Estimated by a model fitted to DFT

With ML-predicted r²SCAN+rVV10, we obtain for the CsCl-type HoHg (111)/bcc Na (110) interface a W_sep of 1.06 J m-2.